Machine-learning estimates for possibly hypothetical materials (not first-principles results):

| crystal | functional | remark | electron barrier from the first layer into the second [eV] |
|---|---|---|---|
| β-AlGaO3/β-AlIn0.25Ga0.75O3 on a (010) β-In0.25Ga1.75O3 substrate | an ML model of a dielectric-dependent hybrid + spin-orbit coupling | this method failed a lab check | -0.41 |
| Ca0.5Pb0.5Zr0.25Hf0.75O3/SrZrO3 on a (001) La0.5Bi0.5Sc0.5Lu0.5O3 substrate | an ML model of a dielectric-dependent hybrid + spin-orbit coupling | this method failed a lab check | 0.03 |
| YScO3/Ba0.5Sr0.5TiO3 on a (001) NaTa0.25Nb0.75O3 substrate | an ML model of a dielectric-dependent hybrid + spin-orbit coupling | this method failed a lab check | -3.24 |
| KNbO3/KTa0.25Nb0.75O3 on a (001) PbZrO3 substrate | an ML model of a dielectric-dependent hybrid + spin-orbit coupling | this method failed a lab check | 0.01 |
| Ba0.5Pb0.5TiO3/CaHf0.25Sn0.75O3 on a (001) LaAl0.75Ga0.25O3 substrate | an ML model of a dielectric-dependent hybrid + spin-orbit coupling | this method failed a lab check | 1.80 |
| YInO3/BaTiO3 on a (001) PbZr0.25Hf0.75O3 substrate | an ML model of a dielectric-dependent hybrid + spin-orbit coupling | this method failed a lab check | -1.36 |
| SrZrO3/SrZr0.75Ti0.25O3 on a (001) PbZr0.75Ti0.25O3 substrate | an ML model of a dielectric-dependent hybrid + spin-orbit coupling | this method failed a lab check | -1.01 |
| KNb0.75Sb0.25O3/Ba0.5Pb0.5Hf0.25Ti0.75O3 on a (001) PrScO3 substrate | an ML model of a dielectric-dependent hybrid + spin-orbit coupling | this method failed a lab check | 0.33 |
| SrHfO3/Ca0.5Pb0.5HfO3 on a (001) PbZr0.25Sn0.75O3 substrate | an ML model of a dielectric-dependent hybrid + spin-orbit coupling | this method failed a lab check | -0.56 |
| PbSnO3/SrTiO3 on KTaO3(001) | an ML model of a dielectric-dependent hybrid + spin-orbit coupling | this method failed a lab check | -0.03 |
| CaZr0.25Ti0.75O3/Sr0.5Pb0.5SnO3 on a (001) BiSc0.75In0.25O3 substrate | an ML model of a dielectric-dependent hybrid + spin-orbit coupling | this method failed a lab check | -0.04 |
| LaScO3/CaZr0.75Hf0.25O3 on a (001) YSc0.25In0.75O3 substrate | an ML model of a dielectric-dependent hybrid + spin-orbit coupling | this method failed a lab check | -0.50 |
| BiAlO3/AgNbO3 on a (001) LaAlO3 substrate | an ML model of a dielectric-dependent hybrid + spin-orbit coupling | this method failed a lab check | -0.67 |
| KTaO3/La0.5Bi0.5ScO3 on a (001) LaScO3 substrate | an ML model of a dielectric-dependent hybrid + spin-orbit coupling | this method failed a lab check | 0.94 |
| β-Al0.25In0.25Ga1.5O3/β-Al0.5In0.5GaO3 on a (−201) β-In0.5Ga1.5O3 substrate | an ML model of a dielectric-dependent hybrid + spin-orbit coupling | this method failed a lab check | 0.13 |
| Sr0.5Pb0.5HfO3/AgNbO3 on a (001) SrTiO3 substrate | an ML model of a dielectric-dependent hybrid + spin-orbit coupling | this method failed a lab check | -1.88 |
| Y0.5Bi0.5Al0.25In0.75O3/NaSbO3 on a (001) LaAlO3 substrate | an ML model of a dielectric-dependent hybrid + spin-orbit coupling | this method failed a lab check | -2.04 |
| β-Al1.25In0.25Ga0.5O3/β-Al0.5In0.25Ga1.25O3 on a (010) β-Al0.5In0.5GaO3 substrate | an ML model of a dielectric-dependent hybrid + spin-orbit coupling | this method failed a lab check | -0.48 |
| SrTiO3/LaAl0.25Sc0.75O3 on KTa0.25Nb0.75O3(001) | an ML model of a dielectric-dependent hybrid + spin-orbit coupling | this method failed a lab check | 2.66 |
| LaAl0.5Sc0.5O3/SrZr0.25Ti0.75O3 on a (001) PbTiO3 substrate | an ML model of a dielectric-dependent hybrid + spin-orbit coupling | this method failed a lab check | -2.68 |
| BiScO3/Y0.5Bi0.5ScO3 on a (001) Sr0.5Ca0.5TiO3 substrate | an ML model of a dielectric-dependent hybrid + spin-orbit coupling | this method failed a lab check | 0.68 |
| Sr0.5Pb0.5Hf0.25Ti0.75O3/Ba0.5Ca0.5Hf0.25Sn0.75O3 on a (001) LaScO3 substrate | an ML model of a dielectric-dependent hybrid + spin-orbit coupling | this method failed a lab check | 0.83 |
| β-Al0.5In0.25Ga1.25O3/β-(Al0.25Ga0.75)2Te3 on a (−201) β-Al0.25Ga1.75O3 substrate | an ML model of a dielectric-dependent hybrid + spin-orbit coupling | this method failed a lab check | -0.28 |
| PbZr0.25Ti0.75O3/Ba0.5Sr0.5HfO3 on SrTiO3(001) | an ML model of a dielectric-dependent hybrid + spin-orbit coupling | this method failed a lab check | 2.13 |